Machine-learning estimates, not calculations

According to ML-HSE06, the nearest-neighbour configuration of interstitial Cu and an interstitial Be atom in m-HfO2 (remark: shallow levels aren't counted) has a transition level above valence band (-1/-3) of 5.65 eV.
According to ML-HSE06, interstitial Fe next to interstitial Fe in 4H-SiC (P63mc) (remark: shallow levels aren't counted) has a +1/0 thermodynamic level (from VBM) of 2.16 eV.
According to estimated HSE06, Sr in place of one Ga atom beside F substituting for O in β-Ga2O3 (C2/m) (remark: shallow levels aren't counted) has a ε(+1/0) − E_V of 0.57 eV.
According to ML-predicted HSE06, Be at a Si site next to C replacing a Si atom in alpha-quartz SiO2 (P3221) (remark: shallow levels aren't counted) has a ε(+1/0) above the valence band maximum of 0.98 eV.